Estimates, from a fitted model

For each compound: ML-estimated atomic volume [Å³]; ML-estimated melting temperature [K]; ML-estimated rigidity modulus [GPa]; ML-estimated formation enthalpy [eV/atom]
Bi3OsO7 is 14.35 1300 52 -1.2
Sm3Si2Ru2 is 20.8 1600 43 -0.78
Sn5Au3 [I4/mcm, No. 140] is 23.2 640 19 -0.15
Sm(InS2)3 is 22.0 1300 29 -1.1
SrAl2As2O8F2 is 12.08 1500 54 -2.7
Bi3NaIrO6 is 15.02 1300 35 -1.2
W0.95Mo0.05B2 is 8.84 2600 210 -0.34
Cr4F2SO10 is 11.42 1200 48 -2.1
LiInP2O7 is 12.18 1500 41 -2.5
Nd4MnHO8 is 13.53 1900 56 -3.2
SmCoSb2 [P4/nmm, No. 129] is 22.5 1600 43 -0.71
Mn4.85Ag0.15C2 is 10.07 1600 90 -0.10
CuMn2InS4 is 21.5 1400 20 -0.8
Sr2CoBrO2 is 18.83 1600 33 -2.4
Na2SnSeO6 is 12.00 1200 45 -1.6
Lu3InHgRh is 22.3 1500 39 -0.70
HfSbCu4 [F-43m] is 14.76 1400 53 -0.27
CsO8PrSe2 is 16.50 1100 21 -1.8
AgCuBr3O9 is 14.89 550 14 -0.15
K5NaW4Cl2O12 is 18.25 1100 16 -2.2
Zr3Ga4C6 is 12.70 1900 110 -0.42
B2Fe2Ir is 9.71 1700 100 -0.26
RbP4BrO6 is 18.10 720 14 -1.9
Dy2Sr(WO4)2(TeO3)2 is 14.02 1500 39 -2.5